Predictions of a model fitted to DFT for real and hypothetical materials (not calculations)

| formula | space group | system | functional | ionization energy [eV] |
|---|---|---|---|---|
| Mg2Hf4O9F2(110) surface | C2/m, #12 | from the bulk band edges | ML-r2SCAN | 7.20 |
| PbMg39O40(111) surface | P-1, #2 | from the bulk band edges | ML-HSE06 | 4.33 |